Machine-learning estimates, not calculations

Q: What does ML-estimated r²SCAN+rVV10 give for a film of HoHg(110) [Pm-3m] on CoGe(001) [C2/m]?
A: The work of separation is 3.1 J m⁻².

Q: What does ML-estimated r²SCAN+rVV10 give for a film of In(001) [I4/mmm] on CdSe(11-20) [P63mc] (remark: this method failed a lab check: work of separation)?
A: The work of separation is 0.5 J m⁻².